{"formula": "monolayer GaSe/Zr (10-10) interface", "xc": "ML-r2SCAN+rVV10", "unrelaxed work of separation [J/m²]": 5.28}
{"formula": "monolayer ZrNCl on Pb(110)", "xc": "ML-r2SCAN+rVV10", "unrelaxed work of separation [J/m²]": 0.31}
{"formula": "monolayer WSe2/Au (100) interface", "xc": "ML-r2SCAN+rVV10", "unrelaxed work of separation [J/m²]": 0.70}
{"formula": "monolayer InSe/Ni (111) interface", "xc": "ML-r2SCAN+rVV10", "unrelaxed work of separation [J/m²]": 1.01}